Estimates from a network trained on simulations for known or invented materials (not calculations):

| Formula | Space group | Theory | Result |
|---|---|---|---|
| Ca2YZn6 | P6/mmm | ML-r²SCAN | plasma frequency 5.22 eV |
| Mo3TaBa2O7 | F-43m | ML-r²SCAN | plasma frequency 2.33 eV |
| Zn11YSi | C2/m | ML-r²SCAN | plasma frequency 5.42 eV |
| Sn2Mg4Zn3Ag | P-4m2 | ML-r²SCAN | plasma frequency 6.20 eV |
| CuPtSrTe2 | I-4m2 | ML-r²SCAN | plasma frequency 3.25 eV |
| InAu3Pd2 | Fddd | ML-r²SCAN | plasma frequency 6.15 eV |
| ZnPtSr | P6_3/mmc | ML-r²SCAN | plasma frequency 4.93 eV |
| Ga3Pd4Zr2Ge | P-4m2 | ML-r²SCAN | plasma frequency 4.09 eV |
| RuNb2 | C2/m | ML-r²SCAN | plasma frequency 5.07 eV |
| Sn3AgSr | I4mm | ML-r²SCAN | plasma frequency 5.12 eV |
| ScY3Ge2C | Immm | ML-r²SCAN | plasma energy in r2SCAN 1.07 eV |
| ZrAgSe | Cmcm | ML-r²SCAN | plasma frequency 3.60 eV |
| Ga2AgPtSr | P4/nmm | ML-r²SCAN | plasma frequency 4.87 eV |
| Mg2Ge2AsP | I4/mmm | ML-r²SCAN | plasma frequency 4.39 eV |
| NiFe8NbTa2 | P3m1 | ML-r²SCAN | plasma frequency 2.44 eV |
| NbWCo2 | R3m | ML-r²SCAN | plasma frequency 2.89 eV |
| AlAu4Ag4 | I4/mmm | ML-r²SCAN | plasma frequency 7.21 eV |
| Cu5Pt6Mn | R-3 | ML-r²SCAN | plasma frequency 3.66 eV |
| Al9Rh3Hf2 | C2/c | ML-r²SCAN | plasma frequency 2.12 eV |
| SnZnLi2 | F-43m | ML-r²SCAN | plasma frequency 1.95 eV |
| CuAgRh2 | R3m | ML-r²SCAN | plasma frequency 6.18 eV |
| NiCo3Zn8Ti3Ta | Pmmn | ML-r²SCAN | plasma frequency 2.28 eV |
| Sc3Fe2RhGe3 | Amm2 | ML-r²SCAN | plasma frequency 2.15 eV |
| Ti6PdSn2 | P-62m | ML-r²SCAN | plasma frequency 2.21 eV |